Rough figures, taken from calculations and perturbed at random

approximate HSE06 gives the nearest-neighbour configuration of interstitial H and a single S atom replacing O in monoclinic HfO2 (P21/c) (remark: a level of S_O–H_i may be missing) a +3/+1 level, VBM-referenced of 1.81 eV.